Surrogate-model predictions

Within ML-r2SCAN+rVV10, lanthanum bismuthide (100) on tantalum nitride (10-10) (P-6m2) is found to have a work per unit area to separate the interface into two free surfaces of 1.2 J/m^2.
Within ML-r2SCAN+rVV10, tin selenide (100) (Pnma) on CaZn2As2(0001) is found to have a work per unit area to separate the interface into two free surfaces of 0.5 J/m^2.
Gd2BiO2(001) on triclinic HZO(101) [baddeleyite (-101)] was studied in ML-r2SCAN+rVV10 (remark: this method failed a lab check: work of separation), where its work per unit area to separate the interface into two free surfaces equals 2.2 J/m^2.
Within ML-r2SCAN+rVV10, Fd-3m LuRh2(110) on Fd-3m LiZn(110) is found to have a work per unit area to separate the interface into two free surfaces of 3 J/m^2.
nickel(111) on Pd13Te3(111) was studied in ML-r2SCAN+rVV10, where its work per unit area to separate the interface into two free surfaces equals 3 J/m^2.
Within ML-r2SCAN+rVV10, hexagonal carbon(0001) on BaAu2P4(001) (remark: this method failed a lab check: work of separation) is found to have a work per unit area to separate the interface into two free surfaces of 0.3 J/m^2.
cobalt monosilicide (110) on aluminum phosphide (110) was studied in ML-r2SCAN+rVV10 (remark: this method failed a lab check: work of separation), where its work per unit area to separate the interface into two free surfaces equals 1.5 J/m^2.
titanium nitride (001) in contact with baddeleyite-structured zirconia(001) was studied in ML-r2SCAN+rVV10 (remark: this method failed a lab check: a work of adhesion's change between two substrates), where its reversible work per unit area to separate the interface into two free surfaces equals 1.1 J/m^2.
Within ML-r2SCAN+rVV10, Pm(0001) on dinickel silicide (001) is found to have a work per unit area to separate the interface into two free surfaces of 3.6 J/m^2.
nickel monoaluminide (110) in contact with zirconium monosilicide (210) was studied in ML-r2SCAN+rVV10 (remark: this method has passed no lab check, and failed one on pairs that react), where its reversible work per unit area to separate the interface into two free surfaces equals 2.8 J/m^2.
R32 Ni3S2(10-11) on Pnma Sb2Se3(100) was studied in ML-r2SCAN+rVV10 (remark: this method failed a lab check: work of separation), where its work per unit area to separate the interface into two free surfaces equals 0.6 J/m^2.
lanthanum(001) in contact with magnesium fluoride (110) was studied in ML-r2SCAN+rVV10 (remark: this method failed a lab check: a work of adhesion's change between two substrates), where its reversible work per unit area to separate the interface into two free surfaces equals 0.7 J/m^2.
I41md NbAs(001) on I4/m Ta4N5(001) was studied in ML-r2SCAN+rVV10, where its work per unit area to separate the interface into two free surfaces equals 3.5 J/m^2.
Within ML-r2SCAN+rVV10, zirconium(0001) in contact with sodium fluoride (001) (remark: this method failed a lab check: a work of adhesion's change between two substrates) is found to have a reversible work per unit area to separate the interface into two free surfaces of 0.6 J/m^2.
Within ML-r2SCAN+rVV10, lead(111) on ZrPtGe(001) is found to have a work per unit area to separate the interface into two free surfaces of 1.9 J/m^2.
ruthenium(10-10) on strontium molybdate (101) was studied in ML-r2SCAN+rVV10 (remark: this method failed a lab check: work of separation), where its work per unit area to separate the interface into two free surfaces equals 0.9 J/m^2.
erbium arsenide (100) on cubic germanium telluride (100) was studied in ML-r2SCAN+rVV10 (remark: this method failed a lab check: work of separation), where its work per unit area to separate the interface into two free surfaces equals 1 J/m^2.
Within ML-r2SCAN+rVV10, Nb2AlC(0001) on rhombohedral indium monoselenide (0001) (remark: this method failed a lab check: work of separation) is found to have a work per unit area to separate the interface into two free surfaces of 2.2 J/m^2.
Pm-3m Ti3AlN(110) on Pnma Pt2Ge3(100) was studied in ML-r2SCAN+rVV10, where its work per unit area to separate the interface into two free surfaces equals 4.6 J/m^2.
zirconium ditelluride (0001) on YZn(100) was studied in ML-r2SCAN+rVV10, where its work per unit area to separate the interface into two free surfaces equals 1.8 J/m^2.
Within ML-r2SCAN+rVV10, PtIn2(111) on silver(111) is found to have a work per unit area to separate the interface into two free surfaces of 1.6 J/m^2.
palladium(111) in contact with Al2SiO5(101) was studied in ML-r2SCAN+rVV10 (remark: this method failed a lab check: a work of adhesion's change between two substrates), where its reversible work per unit area to separate the interface into two free surfaces equals 0.9 J/m^2.
Within ML-r2SCAN+rVV10, molybdenum monocarbide (11-20) on pentatungsten trisilicide (100) is found to have a work per unit area to separate the interface into two free surfaces of 2.9 J/m^2.
niobium monoxide (110) on silver(100) was studied in ML-r2SCAN+rVV10, where its work per unit area to separate the interface into two free surfaces equals 1.4 J/m^2.